According to ML-r²SCAN, In8 Mg1 Sc3 Zr20 (#55) has a modulus of rigidity of 47.5 GPa.
At the ML-r²SCAN level, Cs2 Li1 O4 P1 (#62) shows a modulus of rigidity of 17.2 GPa.
According to ML-r²SCAN, Ga1 Ni1 P2 Pd10 Sb2 (#11) has a modulus of rigidity of 38.1 GPa.
According to ML-r²SCAN+rVV10, Al2 Ge2 Mg1 O8 (#2) has a modulus of rigidity of 46.6 GPa.
According to ML-r²SCAN, ZrVSi2AsSe (P4/nmm) has a modulus of rigidity of 75 GPa.
At the ML-r²SCAN level, Bi2 Gd1 Pd2 (#223) shows a modulus of rigidity of 19.1 GPa.
According to ML-r²SCAN, O11 Si2 Ti3 Zn1 (#15) has a modulus of rigidity of 72 GPa.
At the ML-r²SCAN level, ordered CdSe₀.₇₅S₀.₂₅ (#4) shows a modulus of rigidity of 15.8 GPa.
According to ML-r²SCAN, Ga8 Sc9 Sn1 Y3 Zr1 (#156) has a modulus of rigidity of 48.0 GPa.
According to ML-r²SCAN, F2 N2 S1 Y4 (#166) has a modulus of rigidity of 65 GPa.
At the ML-r²SCAN level, Ca2 Mg1 P2 (#36) shows a modulus of rigidity of 34.7 GPa.
At the ML-r²SCAN level, Ga4 O12 Pb3 (#2) shows a modulus of rigidity of 58 GPa.
According to ML-r²SCAN, B6 Mo12 Y1 (#189) has a modulus of rigidity of 130 GPa.
At the ML-r²SCAN level, Bi3 Te1 Zr4 (#59) shows a modulus of rigidity of 36.6 GPa.
At the ML-r²SCAN level, Co1 O2 Se2 Sr2 Zn1 (#156) shows a modulus of rigidity of 31.2 GPa.
At the ML-r²SCAN level, NiCu2Ga3 (P-3m1) shows a modulus of rigidity of 37.0 GPa.
At the ML-r²SCAN level, Ge3 N2 O8 P2 (#44) shows a modulus of rigidity of 35.9 GPa.
According to ML-r²SCAN, Bi1 K1 Te1 (#62) has a modulus of rigidity of 7.8 GPa.
At the ML-r²SCAN level, Ga1 Ta4 (#69) shows a modulus of rigidity of 68 GPa.
At the ML-r²SCAN+rVV10 level, Bi1 Cu1 O4 P2 S2 (#2) shows a modulus of rigidity of 17.6 GPa.
According to ML-r²SCAN+rVV10, Ag4 Au3 Ga1 I12 Rb2 (#6) has a modulus of rigidity of 5.3 GPa.
According to ML-r²SCAN, Ni4 Pd3 Pt2 (#12) has a modulus of rigidity of 75 GPa.
At the ML-r²SCAN level, Ir3 Nb1 V2 (#123) shows a modulus of rigidity of 135 GPa.
At the ML-r²SCAN level, Mg4 Pd1 Pt2 (#166) shows a modulus of rigidity of 37.7 GPa.
At the ML-r²SCAN level, Ca7 K1 O16 (#1) shows a modulus of rigidity of 34.8 GPa.
According to ML-r²SCAN, Cu1 O8 W2 Y1 (#13) has a modulus of rigidity of 35.5 GPa.
According to ML-r²SCAN, Au5 Mg2 Pd5 Y4 Zr4 (#123) has a modulus of rigidity of 29.7 GPa.
At the ML-r²SCAN level, Be5 P6 Sr4 Zn5 (#115) shows a modulus of rigidity of 50 GPa.
At the ML-r²SCAN level, Ac2 Ca3 O12 Ti3 (#19) shows a modulus of rigidity of 74 GPa.
According to ML-r²SCAN, Ca1 Ga1 Ge2 La1 (#164) has a modulus of rigidity of 37.9 GPa.
According to ML-r²SCAN, Rh2 Sb10 Zn3 (#5) has a modulus of rigidity of 36.0 GPa.
At the ML-r²SCAN level, Ta3Ti10AgN15 (P63mc) shows a modulus of rigidity of 130 GPa.